These calculated values have been blurred a little, so none is exact.

For the AlP(100)/ZnAs$_{2}$(100) heterojunction, the approximate r2SCAN+rVV10 with HSE06 band edges valence band lineup (AlP measured from ZnAs$_{2}$) is -0.35 eV.
Entry for the trigonal SiO$_{2}$(01$\bar{1}$1)/NdPdBi(110) heterojunction (remark: 4f levels left out): approximate r2SCAN+rVV10 with HSE06 band edges valence band lineup (SiO$_{2}$ measured from NdPdBi) = -4.91 eV.
In the approximate r2SCAN+rVV10 with HSE06 band edges description of the MgSiAs$_{2}$(101)/ZnSe(110) heterojunction, the valence band lineup (MgSiAs$_{2}$ measured from ZnSe) is 0.9 eV.
For the Ba$_{2}$ZnBi$_{2}$(011)/InSe(0001) [P$\bar{6}$m2] heterojunction, approximate r2SCAN+rVV10 with HSE06 band edges gives the valence band lineup (Ba$_{2}$ZnBi$_{2}$ measured from InSe) as 1.3 eV.
